Estimates, from a fitted model

Table. ML-estimated Debye temperature θ_D [K].
FeGa5Y = 370
B2Ni = 740
Ge3Pt3Re2 = 260
Co2CrLu2Sn10 = 250
CLaMo2Si2 = 420
Ge2Ni6Zn = 360
Au4In2La = 170
Al4HgS8 [C2/c] = 280
B2W5 [C2/c] = 450
NbPtSe5 = 200
Fe4PtSb12 = 300
Mo5Si0.5P2.5 = 450
Al2HoNRh2 = 360
Ta0.8Sn0.2 = 230
As12CeZr4 = 330
LaRhSi = 210